Approximate values from a learned model for known or invented materials.

Ir₃AuBi₈ [R-3] / ML-r2SCAN / shear modulus μ 31.2 GPa
molybdenum monoboride (MoB) [Cmcm], neutral molybdenum-site vacancy (V_Mo), Mo-rich growth conditions / ML-r2SCAN / defect formation enthalpy ΔHf 2.03 eV